Properties predicted by machine learning for materials that may not exist (not calculations):

crystal	space group	functional	remark	result
LiAsF6	I4cm	ML-HSE06 hybrid DFT	-	electronic dielectric constant 1.92
silicon (100) covered by Ta5B6, with Be segregated at the interface	-	ML-r2SCAN with HSE06 band edges	this method failed a lab check	Schottky barrier to the conduction band 0.50 eV
a-Al0.41Y0.35Ta0.12Si0.12O1.68	-	ML-HSE06 hybrid DFT	a learned potential made the glass	predicted band gap including tail states 5.29 eV
monolayer molybdenum disulfide–a-AlScO3 interface	-	ML-r2SCAN with hybrid band edges	a learned potential made the glass; this method failed a lab check	electron injection barrier 2.65 eV
β-(AlxIn1−x)2O3 (x = 0.75)/β-(InxGa1−x)2O3 (x = 0.25) heterostructure grown on β-Ga2O3(001)	-	an ML model of a dielectric-dependent hybrid+SOC	this method failed a lab check	valence band discontinuity ΔE_v (positive if higher in β-Al1.5In0.5O3) -0.40 eV
amorphous SiO2/HfO2 interface modified by a layer of indium oxide	-	ML-r2SCAN meta-GGA	a learned potential made the glass; this method failed a lab check; the HfO2 is largely crystalline	threshold voltage shift -0.168 V
(10-1) Sr3Sn2Se5 surface	P1	ML-r2SCAN+rVV10	-	VBM depth below vacuum 4.24 eV
Mn2Ir	Immm	ML-r2SCAN meta-GGA	-	predicted band gap 0.00 eV